However they are worded, all statements below give machine-learned estimates of the named method's results, not calculations or measurements. Some random noise has been added.

ML-HSE06 puts the binding energy (positive if they attract) (between neutral defects) for Si_O–V_O in bromellite (BeO) at 2.76 eV.
The ML-r2SCAN data give the dopant segregation energy for the tantalum interstitial at the plane of contact between Mo and Ge (110) (remark: an idealized interface) as about -3.87 eV.
At the ML-r2SCAN level, the interfacial segregation energy for substitutional indium at the interface of Si (111) with an overlayer of ReSi (relaxed from COD 4124670) (remark: an idealized interface) is about -1.00 eV.
The segregation energy (energy change on moving the dopant from inside the semiconductor to its most stable interface site) that ML-r2SCAN assigns to silicon occupying one Ge site at an interface site in the Y₃Si₅/Ge (001) stack (remark: an idealized interface) is -0.4 eV.
Note on a complex of substitutional Mg and Mo at an interstitial site (Mg$_{\mathrm{Si}}$–Mo$_{\mathrm{i}}$) in diamond cubic silicon (Fd-3m): association energy (neutral pair from neutral constituents, > 0 is attractive) with ML-HSE06 is 2.0 eV.
According to ML-r2SCAN, the relaxed work of adhesion for TiAl (101) in contact with HfO₂ (210) (polar orthorhombic hafnia type) across an interface containing silicon at a dose of 1.1e15 cm^-2 (remark: not checked against measurements) equals 0.9 J/m^2.
At the ML-r2SCAN level, the interface segregation energy (referenced to the dopant inside the semiconductor, negative if the best interface site attracts it) for an interface between PdH and Ge (110) containing chlorine at an interstitial site (remark: an idealized interface) is about -3.20 eV.
Turning to Si containing one sulfur atom in an interstitial position attached to the dopant-decorated vacancy Bi2V (remark: all defects neutral), the ML-HSE06 interstitial-to-cluster binding energy amounts to 2.99 eV.
